monoclinic strontium pyroantimonate [C2/m] by ML-r²SCAN with spin–orbit coupling → valence spin splitting coefficient α 0.0000 eV Å
KMgAsO4 [P21/c] by ML-r²SCAN with spin–orbit coupling → valence spin splitting coefficient α 0.0000 eV Å
rhombohedral Rb2AsH4I5Cl8 [R3m] by ML-r²SCAN with spin–orbit coupling → valence spin splitting coefficient α 0.1544 eV Å
tetragonal AgBaNaSiO4 [P-42c] by ML-r²SCAN with spin–orbit coupling → valence spin splitting coefficient α 0.0766 eV Å
triclinic sodium rhenate(VII) [P-1] by ML-r²SCAN with spin–orbit coupling → valence spin splitting coefficient α 0.0000 eV Å
monoclinic C3F2KN5O5 [P2_1/c] by ML-r²SCAN with spin–orbit coupling → valence spin splitting coefficient α 0.0000 eV Å
triclinic C11H12FO4V [P-1] by ML-r²SCAN with spin–orbit coupling → valence spin splitting coefficient α 0.0000 eV Å
cubic cesium hexachloroselenate(IV) [Fm-3m] by ML-r²SCAN with spin–orbit coupling → valence spin splitting coefficient α 0.0000 eV Å
triclinic RuKH2Cl8 [P-1] by ML-r²SCAN with spin–orbit coupling → valence spin splitting coefficient α 0.0000 eV Å
K7TlTe2O10 [P1] by ML-r²SCAN with spin–orbit coupling → valence spin splitting coefficient α 0.0780 eV Å
orthorhombic GaCd2CsF8 [Cmmm] by ML-r²SCAN with spin–orbit coupling → valence spin splitting coefficient α 0.0000 eV Å
monoclinic TlLi3Br6 [C2/c] by ML-r²SCAN with spin–orbit coupling → valence spin splitting coefficient α 0.0000 eV Å
triclinic C12H16Cd5Cl2N28S2 [P-1] by ML-r²SCAN with spin–orbit coupling → valence spin splitting coefficient α 0.0000 eV Å
tetragonal AlCuSi2N4 [I-4] by ML-r²SCAN with spin–orbit coupling → valence spin splitting coefficient α 0.1121 eV Å
triclinic O15H17ZnBrN5 [P-1] by ML-r²SCAN with spin–orbit coupling → valence spin splitting coefficient α 0.0000 eV Å
triclinic C2H9P5O7 [P-1] by ML-r²SCAN with spin–orbit coupling → valence spin splitting coefficient α 0.0000 eV Å
monoclinic Al4Si3GeSe9S3 [P2_1] by ML-r²SCAN with spin–orbit coupling → valence spin splitting coefficient α 0.1522 eV Å
Li2RbKV2O7 [C2/m] by ML-r²SCAN with spin–orbit coupling → valence spin splitting coefficient α 0.0000 eV Å
C6H13Cl2NO2PtS [P-1] by ML-r²SCAN with spin–orbit coupling → valence spin splitting coefficient α 0.0000 eV Å
orthorhombic Li3Na3P6Se20 [Ibam] by ML-r²SCAN with spin–orbit coupling → valence spin splitting coefficient α 0.0000 eV Å
trigonal YBiTeO6 [P-31c] by ML-r²SCAN with spin–orbit coupling → valence spin splitting coefficient α 0.0000 eV Å
orthorhombic barium imide [Pnma] by ML-r²SCAN with spin–orbit coupling → valence spin splitting coefficient α 0.0000 eV Å
rhombohedral ZrNa8O6 [R-3] by ML-r²SCAN with spin–orbit coupling → valence spin splitting coefficient α 0.0000 eV Å
triclinic C24H16Cd2Ge18 [P-1] by ML-r²SCAN with spin–orbit coupling → valence spin splitting coefficient α 0.0000 eV Å
triclinic PaPbCsS4 [P-1] by ML-r²SCAN with spin–orbit coupling → valence spin splitting coefficient α 0.0000 eV Å
rhombohedral In6TeO12 [R-3] by ML-r²SCAN with spin–orbit coupling → valence spin splitting coefficient α 0.0000 eV Å
SnGeS4 [C2/m] by ML-r²SCAN with spin–orbit coupling → valence spin splitting coefficient α 0.0000 eV Å
monoclinic Si2H8BrPS [P2_1/c] by ML-r²SCAN with spin–orbit coupling → valence spin splitting coefficient α 0.0000 eV Å
Y2InBi3As2O14 [R-3m] by ML-r²SCAN with spin–orbit coupling → valence spin splitting coefficient α 0.0000 eV Å
SnGe2Te9As2O [Cc] by ML-r²SCAN with spin–orbit coupling → valence spin splitting coefficient α 0.5261 eV Å
monoclinic CsSe2AtO8 [C2/m] by ML-r²SCAN with spin–orbit coupling → valence spin splitting coefficient α 0.0000 eV Å
orthorhombic PtSb2S4 [Pnma] by ML-r²SCAN with spin–orbit coupling → valence spin splitting coefficient α 0.0000 eV Å